Estimated by a model fitted to DFT

## film of Pm-3m HfIr3 (100) on I-42d ZnSnP2 (100)
ML-r2SCAN+rVV10 results
remark: this method failed a lab check: work of separation
work of separation: 3.72 J/m²

## film of P6/mmm ZrB2 (11-20) on Pm-3m PdCu3 (100)
ML-r2SCAN+rVV10 results
work of separation: 4.06 J/m²

## film of Pm-3m TlBr (100) on P6_3/mmc WS2 (0001)
ML-r2SCAN+rVV10 results
work of separation: 0.21 J/m²

## P63mc ZnO(11-20) on Pmc21 AlInN2(100) [wurtzite (11-20)]
ML-r2SCAN+rVV10 results
work of separation: 3.67 J/m²

## Bi(0001) on TiO2(100) (rutile structure)
ML-r2SCAN+rVV10 results
remark: this method failed a lab check: a work of adhesion's change between two substrates
work of separation: 0.3 J/m²

## film of Pm-3m HoRh (111) on P6_3/mcm Ti5Si3 (0001)
ML-r2SCAN+rVV10 results
work of separation: 3.89 J/m²

## Cmmm Nb5B6(010) on P63/mmc BaAgP(10-10)
ML-r2SCAN+rVV10 results
remark: this method failed a lab check: work of separation
work of separation: 1.67 J/m²

## film of P4_2/mnm GeO2 (100) on I4/mmm Rb2HgO2 (101)
ML-r2SCAN+rVV10 results
work of separation: 0.32 J/m²

## film of Fm-3m AgCl (110) on P2_1/m ZrSe3 (001)
ML-r2SCAN+rVV10 results
work of separation: 0.59 J/m²

## F-43m InSb(110) on Pnma NdRhO3(001)
ML-r2SCAN+rVV10 results
work of separation: 1.17 J/m²

## film of P2_1/c TaON (100) on P6_3mc AlN (11-20)
ML-r2SCAN+rVV10 results
work of separation: 3.34 J/m²

## film of P6_3/mmc Co (0001) on Pbcm TlF (100)
ML-r2SCAN+rVV10 results
remark: this method failed a lab check: work of separation
work of separation: 0.88 J/m²